{"compound": "half-Heusler LiZnP(110) deposited on monoclinic BiScO3(010)", "method": "ML-r²SCAN+rVV10", "remark": "this method failed a lab check", "work of separation [J m⁻²]": 1.14}
{"compound": "hexagonal WS2(0001) deposited on rhombohedral GeTe(11-20)", "method": "ML-r²SCAN+rVV10", "remark": "this method failed a lab check", "work of separation [J m⁻²]": 0.29}
{"compound": "orthorhombic K2S3(100) deposited on monoclinic As2Se3(010)", "method": "ML-r²SCAN+rVV10", "remark": "this method failed a lab check", "work of separation [J m⁻²]": 0.32}
{"compound": "orthorhombic PdGe(011) deposited on cubic Lu2Ti2O7(110)", "method": "ML-r²SCAN+rVV10", "remark": "this method failed a lab check", "work of separation [J m⁻²]": 0.73}